Values estimated by a neural network for possibly hypothetical materials (not simulated directly)

Q: What does ML-DFT-r2SCAN give for the (001) surface of TaPd3NO in Immm?
A: The surface energy γ is 0.88 J/m^2.

Q: What does ML-DFT-r2SCAN give for Nb3O (niobium oxide) in No. 163?
A: The direction-averaged coefficient of linear thermal expansion (CLTE) at 300 K is 6.4 ×10⁻⁶ K⁻¹.

Q: What does ML-r²SCAN with HSE06 band edges give for an As interstitial in Al5C3As in No. 194 (remark: further charges may be stable)?
A: The charge-state transition level (-/0) referenced to the VBM is 0.99 eV.

Q: What does ML-DFT-r2SCAN give for the (112) surface of Mn3BeSi4 in P4/mmm?
A: The surface energy γ is 1.72 J/m^2.

Task: estimate the ML-r²SCAN+rVV10 result for InAsS3 in P21/m (at 300 K).
Answer: lattice thermal conductivity κl in the absence of isotopic disorder 2.35 W m-1 K-1

Q: What does ML-DFT-r2SCAN give for the MgAs2In3 (010) surface in No. 63?
A: The surface energy γ is 0.43 J/m^2.

Q: What does ML-DFT-r2SCAN give for a neutral missing Cu atom in PtCu intermetallic in No. 123 (μ_Cu at the Cu-rich limit)?
A: The energy of formation is 1.30 eV.

Task: estimate the ML-r²SCAN and HSE06 result for Ba26LuO26N in No. 225.
Answer: static dielectric constant κ 52.7